| Compound | Symmetry | Theory | Relative change in magnetic moment per unit volumetric strain, (dM/M)/(dV/V) |
|---|---|---|---|
| YCr2Mn9 | C2/m, monoclinic | ML-r²SCAN | 0.80 |